Learned estimates of DFT results for materials that may not exist (not simulated directly):

When francium thorium fluoride (Fr2ThF6) [P-62m, No. 189] is calculated with ML-r²SCAN, the bulk modulus K is 43 GPa.

We ran ML-r²SCAN+U on Mg2Ge3O8 [P4_332, No. 212] and found that its bulk modulus K is 146 GPa.

We ran ML-r²SCAN on FeCoBC amorphous alloy (atomic ratio Fe:Co:B:C = 60:21:14:5) (remark: a learned potential made the glass; the modulus is about 15% above a fully relaxed glass's) and found that its Young's modulus is 171 GPa.

When OsSi22O44(AsO4) [C2, No. 5] is calculated with ML-r²SCAN, the ΔEf is -2.8 eV/atom.